A fitted model's guesses for possibly hypothetical materials

Calculations on YPd2Ti in Fm-3m with ML-r²SCAN yield a reflectance dip wavelength of 440 nm.

With ML-r²SCAN, we obtain for Cr$_{3}$CoS$_{8}$ (chromium cobalt sulfide) in Pnnm a reflectance dip wavelength of 646 nm.

Calculations on ThCu4Al2 in I4/mmm with ML-r²SCAN yield a reflectance dip wavelength of 614 nm.

With ML-r²SCAN, we obtain for Ba4Sr3Si8NiBi8 in Immm a reflectance dip wavelength of 527 nm.

With ML-r2SCAN+rVV10, we obtain for ordered CeS$_{0.25}$Se$_{0.75}$ in Pmmm a reflectance dip wavelength of 434 nm.

With ML-r²SCAN, we obtain for Ba$_{2}$BiWO$_{6}$ (barium bismuth tungsten oxide) in Fm-3m a reflectance dip wavelength of 638 nm.

Calculations on SrLaCu$_{3}$Ge$_{4}$Au in I4mm with ML-r²SCAN yield a reflectance dip wavelength of 590 nm.

With ML-r²SCAN, we obtain for SrRhPdAs$_{2}$ (strontium rhodium palladium arsenide) in I-4m2 a reflectance dip wavelength of 493 nm.

With ML-r²SCAN, we obtain for Sc5ZnP6 in C2/m a reflectance dip wavelength of 525 nm.

Calculations on La6Mg5Sn in Cmmm with ML-r²SCAN yield a reflectance dip wavelength of 480 nm.

Calculations on the Yb-Pt-In compound YbPtIn$_{2}$ in Cmcm with ML-r²SCAN yield a reflectance dip wavelength of 569 nm.

With ML-r²SCAN, we obtain for Ni$_{2}$CuAgN (nickel copper silver nitride) in P4/mmm a reflectance dip wavelength of 460 nm.

With ML-r²SCAN, we obtain for the La-Ag-Sn compound La$_{4}$Ag$_{3}$Sn in R-3m a reflectance dip wavelength of 527 nm.

With ML-r2SCAN+rVV10, we obtain for Y$_{4}$MnTe$_{5}$ (yttrium manganese telluride) in I4/m a reflectance dip wavelength of 591 nm.

Calculations on Mn4AgAu in P4/mmm with ML-r²SCAN yield a reflectance dip wavelength of 532 nm.

With ML-r²SCAN, we obtain for the Er-Mg-Sn compound ErMgSn in P-62m a reflectance dip wavelength of 550 nm.